# Output of a DFT surrogate for known or invented materials (not calculations)

| crystal | symmetry | system | method | result |
|---|---|---|---|---|
| Mg₃Bi₆Te₆S₇ | Fddd, no. 70 | - | ML-r²SCAN+rVV10 | valence-band separation Ev1 − Ev2 0.056 eV |
| Ca3Hf2TiP6 | C2/m | - | ML-r2SCAN | ε2^inter(1.25 eV) 18.3 |
| La₈GaMg₅ | I4̄, no. 82 | - | ML-r²SCAN+rVV10 | net magnetization 0.004 μ_B/atom |
| Co₃Hf₄Ge₃ | Im3̄m, no. 229 | - | ML-r2SCAN | μ0M 0.028 T |
| ScSb3Te6 | R-3m | - | ML-DD-r²SCANH | DD-r2SCANH minimum direct gap minus fundamental gap 0.039 eV |
| Fm-3m NaI(100) on P21/m HfS3(001) | - | - | ML-r²SCAN+rVV10 with HSE06 band edges | conduction band offset (NaI relative to HfS₃) 3.09 eV |
| CuZn(TeO₃)₂ | P2₁/c, no. 14 | - | ML-r2SCAN | spacing between the uppermost valence band and the next one of like spin 0.003 eV |
| CaLaAgSe3 | P21/m | at 300 K | ML-r²SCAN+rVV10 | coherence contribution to lattice thermal conductivity in percent 12.6 |
| Th₂H₈N₂S₂Zn₂ | Pbca, no. 61 | - | ML-r²SCAN + spin-orbit coupling | conduction-band spin-splitting constant α 0.0000 eV Å |
| La2MnCrO6 | P-1 | - | ML-r²SCAN shifted to the HSE06 gap | constringence 16.5 |
| PtIrGa₅ | P4/mmm, no. 123 | - | ML-r2SCAN | ε2^inter(1.25 eV) 21.3 |
| InS | R3m, no. 160 | - | ML-r2SCAN | D_calc 4.55 g cm⁻³ |